Estimates, from a fitted model

ML-estimated bandgap [electronvolts]
Sr2ScRu0.99Re0.01O6 1.35
MgFe6H36C8O2 3.34
Nd3NiGaSe4.9S2.1 [P6_3, no. 173] 1.41
Rb3NaGe3Se8 2.24
InSb0.24P0.76 0.90
SrCrTeO6 1.71
KY(CrO4)2 2.50
indium aluminum arsenide (In0.85Al0.15As) 0.71
rubidium samarium tin selenide (RbSmSnSe4) 1.89
Al0.8Fe0.2F3 5.21
RbYCdS3 3.24
chromium nickel molybdenum oxide (Cr4Ni3MoO12) 1.96
Mg0.95Co0.05SO4 5.60
InBi2S4Br0.1Cl0.9 1.57
MoS0.09Se1.91 [P6_3/mmc, no. 194] 1.50
MnO1.84S0.16 [P4_2/mnm, no. 136] 2.65
zirconium titanium sulfide (Zr0.85Ti0.15S3) 1.73
erbium silver sulfide (ErAgS2) [Pnma, no. 62] 2.50
potassium zirconium selenide (K2ZrSe3) 1.86
rubidium aluminum sulfide (RbAlS2) 4.57
Cs0.95Rb0.05ScSiS4 2.90
Na3Ga3GeSe8 2.56
Li2.94Te0.06SmSb2 0.52
gallium copper sulfide (Ga1.5Cu0.53S2.47) 2.44
neodymium iron manganese sulfide (Nd3FeMnS7) 1.12
SnCo0.02Hg6.98P4Br6 1.83
silver yttrium lead sulfide (AgYPbS3) 1.80
Ho2Ti2O5Se2 1.15
BrO [P-1, no. 2] 3.18
gold sulfide (AuS) 1.10
PSPt 1.22
MgTl6Te2O10 2.65